Rough figures, taken from calculations and perturbed at random.

With approximate r²SCAN, the upper bound on the migration barrier (in all three dimensions) for Cr migration by the interstitial mechanism in GeO2 (P3121, α-quartz, charge +3, unpaired electrons: 3) is about 1.41 eV.
The value we adopt for the approximate r²SCAN upper bound on the migration barrier (in all three dimensions) of iron diffusing interstitially in θ-aluminium oxide (C2/m, q=+1, unpaired electrons: 3) is 2.52 eV.
With approximate r²SCAN, the upper bound on the migration barrier (in all three dimensions) for vacancy-mediated lanthanum diffusion on the tin sublattice in rutile stannic oxide (P42/mnm, q=-5) (remark: The guest and the vacancy have formal charges of one sign, so they may repel, and be kept together only by the definition) is 3.75 eV.
Question: For vacancy-mediated ruthenium diffusion on the nickel sublattice in orthorhombic nickel monosilicide (Pnma), what is the upper bound on the migration barrier (in all three dimensions) in approximate r²SCAN? Answer: about 2.73 eV.
For reference, the approximate r²SCAN upper bound on the migration barrier (in all three dimensions) for iron diffusing interstitially in θ-aluminium oxide (C2/m, q=+3, unpaired electrons: 5) is 1.3 eV.
The approximate r²SCAN functional places the upper bound on the migration barrier (in all three dimensions) for H migration by the interstitial mechanism in InGaZnO4 (P2/m, ordered crystalline, charge +1) at 1.62 eV.
Method: approximate r²SCAN; property: upper bound on the migration barrier (in all three dimensions); structure: platinum diffusing interstitially in β-gallia (C2/m, q=0); value: 2.6 eV.
With approximate r²SCAN, the upper bound on the migration barrier (in all three dimensions) for Mn migration by the interstitial mechanism in YOF (R-3m, rhombohedral, charge +3, unpaired electrons: 4) (remark: r2SCAN's barrier changed by +0.32 eV from the smaller supercell to the larger, so it may not be converged in the cell's size; In r2SCAN a form with the displaced host atom further from the guest, or the host further rearranged, lies up to 0.4 eV below the lowest compact form; In r2SCAN the search met a form with two or more host atoms on other elements' sites, 2.9 eV under the path's top; The r2SCAN search in 96 sites also met a path whose top is at only about 2.0 eV; The lowest form's or the saddle's largest moves, in the smaller cell and then in HSE06, add up to over 0.8 Å, so HSE06's value is less sure) is about 4.1 eV.
Next is gold diffusing interstitially in rhombohedral yttrium oxyfluoride (R-3m, q=-1) (remark: In r2SCAN a form with the displaced host atom further from the guest, or the host further rearranged, lies up to 0.4 eV below the lowest compact form), where approximate r²SCAN puts the upper bound on the migration barrier (in all three dimensions) at about 2.31 eV.
Note on tantalum diffusing interstitially in θ-aluminium oxide (C2/m, q=+5) (remark: r2SCAN's barrier changed by +0.77 eV from the smaller supercell to the larger, so it may not be converged in the cell's size; In r2SCAN a form with the displaced host atom further from the guest, or the host further rearranged, lies up to 0.3 eV below the lowest compact form; The r2SCAN search in 240 sites also met a path whose top is at only about 2.1 eV): upper bound on the migration barrier (in all three dimensions) with approximate r²SCAN is 3.6 eV.
In the case of boron diffusing interstitially in polar orthorhombic hafnium dioxide (Pca21, q=-1), the upper bound on the migration barrier (in all three dimensions) from approximate r²SCAN is about 2.00 eV.
Note on sulfur diffusing interstitially in bulk 2H-tungsten diselenide (P63/mmc, q=0): upper bound on the migration barrier (in all three dimensions) with approximate r²SCAN is about 3.3 eV.
If you need the upper bound on the migration barrier (in all three dimensions) for cobalt diffusing interstitially in zircon-type ZrSiO4 (I41/amd, q=+1, unpaired electrons: 2) (remark: By the program's test, r2SCAN's top is a crossing of two electronic states, and not a smooth saddle), approximate r²SCAN gives about 2.03 eV.
The table lists the approximate r²SCAN upper bound on the migration barrier (in all three dimensions) for iron diffusing interstitially in wurtzite aluminum nitride (P63mc, q=+2) (remark: At the highest saddle the closed shell isn't the lowest electronic state; If the spin changes on the way, to 4 unpaired electrons, the barrier in r2SCAN could be as low as 1.30 eV; In HSE06 the form with 4 unpaired electrons is 0.10 eV lower, and its own barrier is 1.11 eV; If the spin changes on the way, to 2 unpaired electrons, the barrier in r2SCAN in the smaller cell could be as low as 1.97 eV) as about 4.2 eV.
The approximate r²SCAN functional places the upper bound on the migration barrier (in all three dimensions) for carbon diffusing interstitially in hcp cobalt (P63/mmc) at 1.81 eV.
In the case of copper diffusing interstitially in α-quartz germanium oxide (P3121, q=+2, unpaired electrons: 1), the upper bound on the migration barrier (in all three dimensions) from approximate r²SCAN is 0.74 eV.
The approximate r²SCAN data give the upper bound on the migration barrier (in all three dimensions) for vacancy-mediated niobium diffusion on the zirconium sublattice in monoclinic zirconium oxide (P21/c, q=-3) as 3.9 eV.
In the approximate r²SCAN description of cobalt diffusing interstitially in θ-aluminium oxide (C2/m, q=0, unpaired electrons: 1), the upper bound on the migration barrier (within the (2 0 -1) plane) is 2.08 eV.
